Predictions of a model fitted to DFT (not simulated directly)

- potassium magnesium fluoride (100) on top of cubic germanium telluride (100): ML-r²SCAN+rVV10 with HSE06 band edges VBO (KMgF3 relative to GeTe) -4.76 eV
- cubic strontium zirconate (100) on top of rhodium trifluoride (01-12): ML-r²SCAN+rVV10 with HSE06 band edges VBO (SrZrO3 relative to RhF3) 0.67 eV